Machine-learning estimates (not calculations):

monoclinic Rh6B (space group C2/c) by ML-r2SCAN => room-temperature resistivity 29.9 micro-ohm cm
Rh3PdAl4 (space group P21/m) by ML-r2SCAN => room-temperature resistivity 11.1 micro-ohm cm
tetragonal BaAl4FeAg8Sn (space group I4/mmm) by ML-PBEsol => room-temperature resistivity 30.3 micro-ohm cm
trigonal Hf2Sc3CrFe10Co2 (space group P3m1) by ML-r2SCAN => room-temperature resistivity 51 micro-ohm cm
tetragonal Sc3InIr2 (space group P4/mmm) by ML-r2SCAN => room-temperature resistivity 12.7 micro-ohm cm
rhombohedral Sc3MnFe8 (space group R3m) by ML-r2SCAN => room-temperature resistivity 29.7 micro-ohm cm
Zr3N (space group P6322) by ML-PBEsol + spin-orbit coupling => room-temperature resistivity 108 micro-ohm cm
ZrSiAs (space group P4/nmm) by ML-PBEsol + spin-orbit coupling => room-temperature resistivity 20.1 micro-ohm cm
tetragonal InSnBi (space group I41md) by ML-r2SCAN => room-temperature resistivity 72 micro-ohm cm
trigonal Ba2Ti6Ga5Ni5 (space group P-3) by ML-r2SCAN => room-temperature resistivity 128 micro-ohm cm
orthorhombic YSnSi (space group Pnma) by ML-r2SCAN => room-temperature resistivity 29.8 micro-ohm cm
Ti4GeC3 (space group Cmc21) by ML-r2SCAN => room-temperature resistivity 23.9 micro-ohm cm
orthorhombic Mg7Zr2Cr9N18 (space group Pnma) by ML-r2SCAN => room-temperature resistivity 137 micro-ohm cm
TaFe5Sn2 (space group P-4m2) by ML-r2SCAN => room-temperature resistivity 61 micro-ohm cm
tetragonal BaCu9Au4 (space group I4/mcm) by ML-r2SCAN => room-temperature resistivity 11.1 micro-ohm cm
Ba2Cu (space group Pnma) by ML-r2SCAN => room-temperature resistivity 84 micro-ohm cm
orthorhombic LaY2Al2Ge2 (space group Immm) by ML-r2SCAN => room-temperature resistivity 47 micro-ohm cm
VCo2Sn3 (space group Cmmm) by ML-PBEsol => room-temperature resistivity 51 micro-ohm cm
monoclinic IrBi2 (space group C2/m) by ML-r2SCAN => room-temperature resistivity 53 micro-ohm cm
orthorhombic Sr2Pd2Sb (space group Fdd2) by ML-r2SCAN => room-temperature resistivity 99 micro-ohm cm
orthorhombic Sr2Ni3Si2 (space group Pmma) by ML-r2SCAN => room-temperature resistivity 35.3 micro-ohm cm
tetragonal Ti3Ag9Pt28 (space group I-4) by ML-PBEsol + spin-orbit coupling => room-temperature resistivity 49 micro-ohm cm
orthorhombic Nd3Cu4Al2Sb2 (space group Immm) by ML-PBEsol => room-temperature resistivity 33.4 micro-ohm cm
tetragonal SrIn2P2 (space group I4/mmm) by ML-r2SCAN => room-temperature resistivity 55 micro-ohm cm
trigonal Ba2Rh3 (space group P-3m1) by ML-PBEsol => room-temperature resistivity 76 micro-ohm cm
tetragonal Tm5As3 (space group I4/m) by ML-r2SCAN => room-temperature resistivity 76 micro-ohm cm
cubic Dy2NiSn6 (space group Fm-3m) by ML-r2SCAN => room-temperature resistivity 31.6 micro-ohm cm
triclinic Ba5In12Ni5Ag3Sn (space group P-1) by ML-PBEsol + spin-orbit coupling => room-temperature resistivity 56 micro-ohm cm
orthorhombic Zn2Si3SnIr2Rh6 (space group Pmm2) by ML-r2SCAN => room-temperature resistivity 12.5 micro-ohm cm
tetragonal BaU3Cu2Bi8 (space group P4/nmm) by ML-r2SCAN => room-temperature resistivity 60 micro-ohm cm
triclinic SrGe2Sb13Pd3Au6 (space group P1) by ML-r2SCAN => room-temperature resistivity 70 micro-ohm cm
orthorhombic TiTaN2 (space group Pnma) by ML-r2SCAN => room-temperature resistivity 51 micro-ohm cm